Properties predicted by machine learning

- Rb$_{2}$O$_{2}$H$_{2}$TeCl$_{4}$ (space group Cmc2$_{1}$, orthorhombic): ML-r2SCAN (remark: without LO-TO splitting) top zone-centre optical mode 3677 1/cm
- a-(SiO$_{2}$)$_{0.461}$(Al$_{2}$O$_{3}$)$_{0.212}$(MgO)$_{0.327}$: ML-r2SCAN (remark: a learned potential made the glass) estimated bandgap energy with band tails included 4.24 eV
- LiIrO$_{2}$ (space group P$\bar{3}$m1, trigonal): ML-r2SCAN+rVV10 shear modulus 66 GPa
- Sr0.5Pb0.5TiO3/SrHfO3 on SrSnO3(001): an ML model of a dielectric-dependent hybrid with spin–orbit coupling (remark: this method failed a lab check) E$_{v}$(Sr$_{0.5}$Pb$_{0.5}$TiO$_{3}$) - E$_{v}$(SrHfO$_{3}$) 1.44 eV
- BaSrCa$_{2}$Ge$_{4}$O$_{12}$ (space group Cm, monoclinic), neutral Ca vacancy, Ca-rich: ML-r2SCAN defect formation energy 10.67 eV
- amorphous Si45La37Ca18 oxide: ML-r2SCAN+rVV10 (remark: a learned potential made the glass) elastic modulus 76 GPa
- RuSrF5 (space group C2/c), T/K = 300: ML-r2SCAN lattice thermal conductivity κ$_{pure}$ of isotopically pure material 2.22 W/mK
- a-(SiO$_{2}$)$_{0.844}$(Y$_{2}$O$_{3}$)$_{0.111}$(SrO)$_{0.044}$: ML-r2SCAN (remark: a learned potential made the glass) estimated bandgap energy with band tails included 4.72 eV